Estimates for ideal, clean interfaces

{"compound": "CuZn(110) on a thortveitite-structured Y₂Si₂O₇(111) substrate", "method": "ML-predicted r2SCAN+rVV10", "remark": "this method failed a lab check: a work of adhesion's change between two substrates", "interfacial cleavage energy [J m⁻²]": 0.8}
{"compound": "NbB(111) deposited on hexagonal MoS₂(0001)", "method": "ML-predicted r2SCAN+rVV10", "remark": "this method failed a lab check: work of separation", "work of separation (WoS) [J m⁻²]": 1}
{"compound": "PdCoO₂(01-12) deposited on WSi₂(101)", "method": "ML-predicted r2SCAN+rVV10", "work of separation (WoS) [J m⁻²]": 2.5}
{"compound": "Al(111) on a Fe2P-structured Pd₂Si(10−11) substrate", "method": "ML-predicted r2SCAN+rVV10", "remark": "this method has passed no lab check, and failed one on pairs that react", "interfacial cleavage energy [J m⁻²]": 2.7}
{"compound": "ZrIr₃(111) deposited on SrGa₄O₇(100)", "method": "ML-predicted r2SCAN+rVV10", "remark": "this method failed a lab check: work of separation", "work of separation (WoS) [J m⁻²]": 2.8}
{"compound": "Ta₂Si(211) deposited on HfTe₅(010)", "method": "ML-predicted r2SCAN+rVV10", "work of separation (WoS) [J m⁻²]": 1.2}
{"compound": "hexagonal Co(10-11) deposited on La₂O₂Te(103)", "method": "ML-predicted r2SCAN+rVV10", "remark": "this method failed a lab check: work of separation", "work of separation (WoS) [J m⁻²]": 1.5}
{"compound": "Im-3m K(110) on Fm-3m CdF2(111)", "method": "ML-predicted r2SCAN+rVV10", "remark": "this method failed a lab check: work of separation", "work of separation (WoS) [J m⁻²]": 1.5}
{"compound": "Ru(0001) deposited on SiO₂(001) (I-42d)", "method": "ML-predicted r2SCAN+rVV10", "remark": "this method failed a lab check: work of separation", "work of separation (WoS) [J m⁻²]": 1.8}